Estimated by a model fitted to DFT

* Pm-3m MgPd(111) on Fm-3m Ar(100): ML-r2SCAN+rVV10 (remark: this method failed a lab check: work of separation) work of separation 0.2 J/m²
* GaN(10−10) with a Cd(0001) overlayer: ML-r2SCAN+rVV10 (remark: this method failed its lab check) work of separation 1 J/m²
* HfGe2(010) (Cmcm) deposited on Si3Ge(110) (P-4m2) [diamond structure (100)]: ML-r2SCAN+rVV10 (remark: this method failed a lab check: work of separation) work of separation 2.5 J/m²
* C2/m TaAs2(10-1) on I4/mmm In(001): ML-r2SCAN+rVV10 work of separation 1 J/m²